A fitted model's guesses (not simulated directly):

With ML-r²SCAN, we obtain for a-Si0.76Ge0.24O2 (remark: a learned potential made the glass) a formation energy of -2.73 eV/atom.

Calculations on LiCa2Si3 (space group #58) with ML-r²SCAN yield a formation energy of -0.49 eV/atom.

Calculations on a-Ge0.22Sb0.05Se0.73 with ML-r²SCAN with HSE06's shift (remark: a learned potential made the glass; this method failed a lab check) yield an estimated Tauc gap of 1.70 eV.

Calculations on a ScHfTi2N4(10-2) slab (space group #10) with ML-r²SCAN yield a surface energy of 1.59 J/m2.

With ML-r²SCAN, we obtain for Y2La5Ir3 (space group #36) a plasma frequency of 1.79 eV.

With ML-r²SCAN+rVV10, we obtain for L12 VIr3(110)/kesterite Cu2ZnGeTe4(001) (remark: this method failed a lab check) a work of separation of 3.01 J/m².

Calculations on a-Ge0.34Si0.16Te0.21S0.29 with ML-r²SCAN+rVV10 (remark: a learned potential made the glass) yield a density of 3.86 g/cm³.

Calculations on the V impurity in Rh at T = 650 K with ML-r²SCAN yield a free energy of segregation to grain boundaries of -0.13 eV.

With ML-r²SCAN, we obtain for an Er2PtSi3(10-11) slab (space group #194) a work function of 3.68 eV.

Calculations on a-Se0.84S0.16 with an ML model of a learned potential yield a density of 3.75 g/cm³.

With ML-r²SCAN+rVV10, we obtain for a dilute P solute in C (space group #194) a heat of solution from its element of 4.99 eV.

With ML-r²SCAN+rVV10, we obtain for a-Si-H-C (41 at.% H and 14 at.% C, balance Si, mass density 2.382 g cm⁻³) (remark: a learned potential made the glass) a formation energy of 0.18 eV/atom.

With ML-r²SCAN+rVV10 with HSE06 band edges, we obtain for the B2 HoRh(110)/cubic KZnF3(100) contact (remark: this method failed a lab check; 4f levels left out) an electron barrier of 1.18 eV.

With ML-r²SCAN, we obtain for the Ga impurity in Ti at T = 600 K a free energy of segregation to grain boundaries of -0.25 eV.

Calculations on NaHo9Si6O26 (space group #143) with ML-r²SCAN yield a formation energy of -3.56 eV/atom.

With ML-r²SCAN, we obtain for a crystalline Pd3V gate on a-ZrO2 (remark: a learned potential made the glass; this method failed a lab check) an effective work function of 4.42 eV.

With ML-r²SCAN and HSE06, we obtain for TlV5Se8 (space group #8) a static dielectric constant of 24.5.

With ML-r²SCAN with HSE06 band edges, we obtain for antisite Li on the As sublattice in Li4As2O7 (space group #2) (remark: further charges may be stable) a transition level above valence band (+1/0) of 1.87 eV.

With ML-r²SCAN+U+rVV10, we obtain for Ce4ThMn2CuO15 (space group #82) a shear modulus of 74 GPa.

Calculations on cubic Ge(111) deposited on tetragonal Zr3GeO8(101) with ML-r²SCAN+rVV10 with HSE06 band edges yield a valence offset (film less substrate) of 3.87 eV.

Calculations on Sc2Nb14In3Mo16C34 (space group #2) with ML-r²SCAN yield a formation energy of -0.31 eV/atom.

Calculations on a Sc13Ti2Al2CoMo(001) slab (space group #119) with ML-r²SCAN yield a surface energy of 1.31 J/m2.

Calculations on a-Si0.8P0.13Sr0.07O1.995 with ML-r²SCAN+rVV10 (remark: a learned potential made the glass) yield a density of 2.43 g/cm³.

With ML-r²SCAN, we obtain for a neutral vacant Fe site in Fe2GaAl2Te2 (space group #164) (under iron-rich conditions) a formation energy of 0.77 eV.